Estimates for ideal, clean interfaces

When Fd-3m LaRh2(110) on Pnma GdAlO3(100) is calculated with surrogate r2SCAN+rVV10 (remark: this method failed a lab check: work of separation), the W$_{sep}$ is 1.9 J m⁻².

We ran surrogate r2SCAN+rVV10 on the Ti(0001)/Zr-terminated CaZrO$_{3}$(010) interface (remark: this method failed a lab check: a work of adhesion's change between two substrates) and found that its W$_{sep}$ is 2.4 J m⁻².

When Pm-3m LaPd3(100) on I4/mcm CuAl2(211) is calculated with surrogate r2SCAN+rVV10, the W$_{sep}$ is 3.8 J m⁻².

When CrB$_{4}$(100) on a ThOS(001) substrate is calculated with surrogate r2SCAN+rVV10 (remark: this method failed a lab check: work of separation), the W$_{sep}$ is 2.4 J m⁻².

We ran surrogate r2SCAN+rVV10 on Pm-3m TmTl(100) on P-31m Ta2N(0001) and found that its W$_{sep}$ is 3.7 J m⁻².

We ran surrogate r2SCAN+rVV10 on LiGa(100) on a Ca$_{2}$AsI(10$\bar{1}$4) substrate (remark: this method failed a lab check: work of separation) and found that its W$_{sep}$ is 0.8 J m⁻².

When Pnma SrNbO3(010) on P63/mmc BaAgP(10-10) is calculated with surrogate r2SCAN+rVV10 (remark: this method failed a lab check: work of separation), the W$_{sep}$ is 0.7 J m⁻².

When Pm-3m HfRu(110) on I4/mmm ZrAl3(001) is calculated with surrogate r2SCAN+rVV10, the W$_{sep}$ is 3.6 J m⁻².

When TiO(20$\bar{1}$) on a WSe$_{2}$(0001) substrate is calculated with surrogate r2SCAN+rVV10 (remark: this method failed a lab check: work of separation), the W$_{sep}$ is 0.8 J m⁻².

When Cu$_{2}$GeTe$_{3}$(010) on a Mo$_{2}$N(001) substrate is calculated with surrogate r2SCAN+rVV10, the W$_{sep}$ is 1.8 J m⁻².

When YGe$_{3}$(010) on a TlInSe$_{2}$(110) substrate is calculated with surrogate r2SCAN+rVV10 (remark: this method failed a lab check: work of separation), the W$_{sep}$ is 1.6 J m⁻².

When P63/mmc Tm(10-11) on P6/mmm SrPd5(10-10) is calculated with surrogate r2SCAN+rVV10, the W$_{sep}$ is 4.4 J m⁻².

When ZrAl$_{3}$(001) on an InN(10$\bar{1}$0) substrate is calculated with surrogate r2SCAN+rVV10 (remark: this method failed a lab check: work of separation), the W$_{sep}$ is 2.5 J m⁻².

We ran surrogate r2SCAN+rVV10 on cubic C(110) on a BiO$_{2}$(111) substrate and found that its W$_{sep}$ is 2.8 J m⁻².

We ran surrogate r2SCAN+rVV10 on the Bi(0001)/SnO2-terminated BaSnO$_{3}$(001) interface (remark: this method failed a lab check: a work of adhesion's change between two substrates) and found that its W$_{sep}$ is 0.7 J m⁻².

When cubic ZrO$_{2}$(110) on a BaPbO$_{3}$(121) substrate is calculated with surrogate r2SCAN+rVV10, the W$_{sep}$ is 2 J m⁻².

When R-3m NaRhO2(0001) on R-3m Ba3Nb2O8(0001) is calculated with surrogate r2SCAN+rVV10, the W$_{sep}$ is 1.6 J m⁻².

When Fm-3m Au(111) on R-3m LaCuO2(11-20) is calculated with surrogate r2SCAN+rVV10 (remark: this method failed a lab check: work of separation), the W$_{sep}$ is 1 J m⁻².

When TiPtGe(110) on a CsF(110) substrate is calculated with surrogate r2SCAN+rVV10, the W$_{sep}$ is 1.5 J m⁻².

We ran surrogate r2SCAN+rVV10 on Ag$_{3}$Sn(001) on a LiPb(11$\bar{2}$0) substrate and found that its W$_{sep}$ is 1.1 J m⁻².

We ran surrogate r2SCAN+rVV10 on ZrN(100) on an AlGaN$_{2}$(010) [wurtzite (10-10)] substrate (remark: this method failed a lab check: work of separation) and found that its W$_{sep}$ is 1.8 J m⁻².

We ran surrogate r2SCAN+rVV10 on Nb$_{3}$Au(100) on a Tc(0001) substrate and found that its W$_{sep}$ is 4.8 J m⁻².

When P21/m NbSe3(10-1) on P6/mmm YSi2(11-20) is calculated with surrogate r2SCAN+rVV10, the W$_{sep}$ is 0.6 J m⁻².

We ran surrogate r2SCAN+rVV10 on LaRu$_{2}$(111) on a ScB$_{12}$(111) substrate and found that its W$_{sep}$ is 4.9 J m⁻².

We ran surrogate r2SCAN+rVV10 on W$_{5}$Si$_{3}$(100) on a TiRu(100) substrate and found that its W$_{sep}$ is 3.6 J m⁻².

We ran surrogate r2SCAN+rVV10 on Pm-3m HfIr3(111) on P6/mmm BaAg5(11-21) and found that its W$_{sep}$ is 2.6 J m⁻².

We ran surrogate r2SCAN+rVV10 on NbSi$_{2}$(10$\bar{1}$0) on a ZrMo$_{2}$(111) substrate and found that its W$_{sep}$ is 4.8 J m⁻².

We ran surrogate r2SCAN+rVV10 on RbNdS$_{2}$(10$\bar{1}$4) on a Li$_{2}$O(111) substrate and found that its W$_{sep}$ is 0.4 J m⁻².

We ran surrogate r2SCAN+rVV10 on HfB$_{12}$(111) on an InSe(0001) [P$\bar{6}$m2] substrate (remark: this method failed a lab check: work of separation) and found that its W$_{sep}$ is 0.4 J m⁻².

We ran surrogate r2SCAN+rVV10 on Nb$_{5}$N$_{6}$(0001) on a Ti(10$\bar{1}$1) substrate and found that its W$_{sep}$ is 5.5 J m⁻².

When monoclinic MoO$_{2}$(10$\bar{1}$) on a Sc$_{2}$C(10$\bar{1}$0) substrate is calculated with surrogate r2SCAN+rVV10, the W$_{sep}$ is 2.5 J m⁻².

When Fm-3m ThN(100) on Pm-3m HoHg(111) is calculated with surrogate r2SCAN+rVV10, the W$_{sep}$ is 2 J m⁻².